Estimated by a model fitted to DFT

- ScPdSb (110) [F-43m]/CaP (10-10) [P-62m] interface: ML-r2SCAN+rVV10 W_sep 1.6 J/m²
- MgCu2 (111) [Fd-3m]/Ta2B (001) [I4/mcm] interface: ML-r2SCAN+rVV10 W_sep 3.8 J/m²
- Hf2Te (001) [C2/m]/Y2BiO2 (001) [I4/mmm] interface: ML-r2SCAN+rVV10 W_sep 1.5 J/m²
- Fm-3m PtSn2(111) on F-43m BP(110): ML-r2SCAN+rVV10 (remark: this method failed a lab check: work of separation) W_sep 1.1 J/m²
- NbSb2 (10-1) [C2/m]/MgS (100) [Fm-3m] interface: ML-r2SCAN+rVV10 (remark: this method failed a lab check: work of separation) W_sep 0.3 J/m²
- Mo3Ge (100) [Pm-3n]/Y4C5 (010) [Pbam] interface: ML-r2SCAN+rVV10 W_sep 3.4 J/m²
- Ba3SnO (100) [Pm-3m]/NbRh3 (100) [Pm-3m] interface: ML-r2SCAN+rVV10 W_sep 2.6 J/m²
- HoRh (111) [Pm-3m]/Ti3InN (100) [Pm-3m] interface: ML-r2SCAN+rVV10 W_sep 3.6 J/m²
- P6322 Ni3N(0001) on I-42d MgGeP2(110): ML-r2SCAN+rVV10 (remark: this method failed a lab check: work of separation) W_sep 2.9 J/m²
- P4/mmm MnPt(110) on P63/mmc La(0001): ML-r2SCAN+rVV10 W_sep 3.1 J/m²
- I4/mcm W2B(211) on Fm-3m Co2MnGa(100): ML-r2SCAN+rVV10 W_sep 5.3 J/m²
- Al (111) [Fm-3m]/NdOBr (001) [P4/nmm] interface: ML-r2SCAN+rVV10 (remark: this method failed a lab check: work of separation) W_sep 0.3 J/m²
- Co2FeAl (111) [Fm-3m]/NiGe (101) [Pnma] interface: ML-r2SCAN+rVV10 W_sep 4.1 J/m²
- Ta2Te3 (20-1) [C2/m]/Ir (110) [Fm-3m] interface: ML-r2SCAN+rVV10 W_sep 1.7 J/m²
- P63/mmc WSe2(0001) on P2/c ZnWO4(111): ML-r2SCAN+rVV10 W_sep 0.3 J/m²
- Er2O2Se (01-11) [P-3m1]/Ca2Ge (001) [Pnma] interface: ML-r2SCAN+rVV10 W_sep 0.9 J/m²
- PtGe2 (010) [Pnnm]/B13C2 (0001) [R-3m] interface: ML-r2SCAN+rVV10 W_sep 2.4 J/m²
- TaS2 (0001) [P63/mmc]/MgAu (111) [Pm-3m] interface: ML-r2SCAN+rVV10 W_sep 1.6 J/m²
- ZnGeN2 (010) [Pna21]/MgNb2O6 (100) [Pbcn] interface: ML-r2SCAN+rVV10 W_sep 1.5 J/m²
- HoRh (100) [Pm-3m]/Ni3Se2 (10-11) [R32] interface: ML-r2SCAN+rVV10 W_sep 2.6 J/m²
- NiAl (110) [Pm-3m]/CuGaSe2 (101) [I-42d] interface: ML-r2SCAN+rVV10 (remark: this method failed a lab check: work of separation) W_sep 1.3 J/m²
- In (110) [I4/mmm]/CdS (10-10) [P63mc] interface: ML-r2SCAN+rVV10 (remark: this method failed a lab check: work of separation) W_sep 0.6 J/m²
- NdCd (110) [Pm-3m]/CsH (110) [Fm-3m] interface: ML-r2SCAN+rVV10 (remark: this method failed a lab check: work of separation) W_sep 0.8 J/m²
- Zn(0001) on Li2O(111) (antifluorite structure): ML-r2SCAN+rVV10 (remark: this method failed a lab check: a work of adhesion's change between two substrates) W_sep 0.5 J/m²